Surrogate-model predictions

crystal  system  theory  result
4H-carborundum  Bi$_{\mathrm{C}}$–Ti$_{\mathrm{Si}}$ complex  ML-predicted HSE  pair binding energy for Fermi energy at mid-gap (> 0 is attractive) 0.75 eV
m-hafnium(IV) oxide  Cu$_{\mathrm{Hf}}$–Sc$_{\mathrm{Hf}}$ complex  estimated HSE  pair binding energy for (Cu$_{\mathrm{Hf}}$–Sc$_{\mathrm{Hf}}$)$^{0}$ from Cu$_{\mathrm{Hf}}^{+}$ + Sc$_{\mathrm{Hf}}^{-}$ (> 0 is attractive) 0.79 eV